A fitted model's guesses (not calculations)

Cu₂ScAlO₄ (space group P3) by ML-DFT-r2SCAN (remark: without LO-TO splitting) => highest phonon wavenumber at q = 0 (without LO–TO splitting) 784 1/cm
Ba₃LiNb₆AgO₂₀ (space group F222) by ML-r2SCANh (remark: without LO-TO splitting) => highest phonon wavenumber at q = 0 (without LO–TO splitting) 890 1/cm